Q: What does ML-r2SCAN+rVV10 with HSE06 band edges give for cubic Ir (110)/A-type Nd2O3 (0001) (remark: this method failed a lab check; 4f levels left out)?
A: The n-type SBH is 2.61 eV.

Task: estimate the ML-r2SCAN meta-GGA result for the (010) surface of CePu2Be3N6 in Fdd2.
Answer: valence band maximum below the vacuum level 3.52 eV

Q: What does ML-r2SCAN meta-GGA give for AgCd on amorphous SiO2 (remark: a learned potential made the glass)?
A: The unrelaxed work of adhesion is 0.10 J/m^2.

Q: What does ML-r2SCAN+rVV10 give for P4SnSr4 in P4_2/nmc (T = 300 K)?
A: The lattice thermal conductivity κl in the absence of isotopic disorder is 2.97 W/mK.